Surrogate-model predictions

ML-r2SCAN+rVV10 predicts that P4/mmm TiAl(101) on Pnma NiSi(001) has a work of separation of 3.51 J/m².